| Compound | Symmetry | Functional | Intraband plasma frequency [eV] |
|---|---|---|---|
| Gd6 Sb2 Si1 | P-62m | ML-r²SCAN | 1.69 |
| Au2 Mg7 Pt2 | I4/mmm | ML-r²SCAN | 5.85 |
| C1 Mo3 Zn3 | Fd-3m | ML-r²SCAN | 2.25 |
| Ga1 Mg1 Te2 | P4/mmm | ML-r²SCAN | 5.02 |
| Pd3 Te1 | P-1 | ML-r²SCAN | 3.50 |
| Al1 Pt2 Rh6 | C222 | ML-r²SCAN | 4.17 |
| Ca2Ru5Ga9 | I4/mmm | ML-r²SCAN | 2.05 |
| Sb1 Sr1 Ti1 | P4/nmm | ML-r²SCAN+rVV10 | 1.59 |
| Ni8 P1 Zn2 | Immm | ML-r²SCAN | 3.50 |
| Ag1 La1 Rh1 Sn2 | P4/nmm | ML-r²SCAN | 4.38 |
| Ge1 Ta4 | Pnnm | ML-r²SCAN | 2.45 |
| MgHf2Pd4Zn | R-3m | ML-r²SCAN | 5.06 |
| Ga7 In6 | R-3m | ML-r²SCAN | 7.87 |
| Ga4 Mn1 Nb1 Pu1 Ti2 | R-3m | ML-r²SCAN | 1.86 |
| Au1 Cu6 Si2 | C2/m | ML-r²SCAN | 6.26 |
| Li1 Pt2 Si1 Ti4 | I4/mcm | ML-r²SCAN | 2.28 |
| Pd6 Sc1 Zn1 | P4/mmm | ML-r²SCAN | 4.53 |
| Ca1 Pt4 Si2 Y1 | Amm2 | ML-r²SCAN | 3.86 |
| Cr1 Fe2 Ni9 Pt12 | P3m1 | ML-r²SCAN | 4.69 |
| Al1 Fe1 Mn7 Ta3 | P3m1 | ML-r²SCAN | 1.30 |
| ZrTi3Cu4Ge8Ir12 | P-3m1 | ML-r²SCAN | 2.80 |
| Ag1 Bi3 In12 | P4/mmm | ML-r²SCAN | 5.99 |
| TiRuOsGe | F-43m | ML-r²SCAN | 0.95 |
| In2 La1 Sb2 | R-3m | ML-r²SCAN | 3.07 |
| Hf3 N2 Sc1 | P63/mmc | ML-r²SCAN | 2.93 |
| Tb3Bi2As | I4/mmm | ML-r²SCAN+rVV10 | 2.07 |
| Al5 Ba5 Sb1 | P-6m2 | ML-r²SCAN | 1.25 |
| Ag7 Co1 Pd5 Ti1 Zr4 | Pnma | ML-r²SCAN | 2.58 |
| As12 Hf2 Ni9 Sr3 Ti1 | C2/m | ML-r²SCAN | 2.67 |
| In1 V2 | Pnma | ML-r²SCAN | 1.71 |
| La8 Pd1 Rh5 | I-4 | ML-r²SCAN | 2.10 |
| Ag4 Ce3 Cu4 | Immm | ML-r²SCAN | 3.17 |